Approximate values from a learned model (not first-principles results):

Calculations on Os(0001) on ZrO2(001) (baddeleyite structure) with ML-r²SCAN+rVV10 (remark: this method failed a lab check) yield an interfacial work of separation of 1.7 J m⁻².

Calculations on the Cr(110)/BaF₂(111) interface with ML-r²SCAN+rVV10 (remark: this method failed a lab check) yield an interfacial work of separation of 0.7 J m⁻².

Calculations on the Cr(110)/TaB(111) interface with ML-r²SCAN+rVV10 (remark: this method failed a lab check) yield an interfacial work of separation of 4.6 J m⁻².

Calculations on the Pd(111)/MgO(001) interface with ML-r²SCAN+rVV10 (remark: this method failed a lab check) yield an interfacial work of separation of 1.0 J m⁻².

Calculations on the Rh(111)/Y₂SiO₅(001) interface with ML-r²SCAN+rVV10 (remark: this method failed a lab check) yield an interfacial work of separation of 1.2 J m⁻².

With ML-r²SCAN+rVV10, we obtain for the CuZn(110)/SrHfO₃(001) interface (remark: this method failed a lab check) an interfacial work of separation of 1.1 J m⁻².

Calculations on the Ni(001)/Li₃PO₄(110) interface with ML-r²SCAN+rVV10 (remark: this method failed a lab check) yield an interfacial work of separation of 0.7 J m⁻².

With ML-r²SCAN+rVV10, we obtain for Rh(111) on TaN(11−20) (ε-TaN structure) (remark: this method failed a lab check) an interfacial work of separation of 3.0 J m⁻².

With ML-r²SCAN+rVV10, we obtain for the Ga(010)/CaZrO₃(001) interface (remark: this method failed a lab check) an interfacial work of separation of 1.1 J m⁻².

Calculations on CoAl(110) on Ti-ended Ti2SC(0001) (211 MAX structure) with ML-r²SCAN+rVV10 (remark: this method failed a lab check) yield an interfacial work of separation of 4.5 J m⁻².

Calculations on the Sb(0001)/PtCoO₂(011̄2) interface with ML-r²SCAN+rVV10 (remark: this method failed a lab check) yield an interfacial work of separation of 1.0 J m⁻².

Calculations on the Ir(001)/SrO-terminated SrTiO₃(001) interface with ML-r²SCAN+rVV10 (remark: this method failed a lab check) yield an interfacial work of separation of 1.2 J m⁻².

Calculations on the CoAl(110)/LaScO₃(100) interface with ML-r²SCAN+rVV10 (remark: this method failed a lab check) yield an interfacial work of separation of 1.5 J m⁻².

With ML-r²SCAN+rVV10, we obtain for the Ni(111)/Mo₂C(110) interface (remark: this method failed a lab check) an interfacial work of separation of 4.2 J m⁻².

With ML-r²SCAN+rVV10, we obtain for the TiAl(101)/La₂SiO₅(1̄01) interface (remark: this method failed a lab check) an interfacial work of separation of 1.3 J m⁻².

Calculations on Au(001) on HfSi(210) (FeB structure) with ML-r²SCAN+rVV10 (remark: this method failed a lab check) yield an interfacial work of separation of 2.8 J m⁻².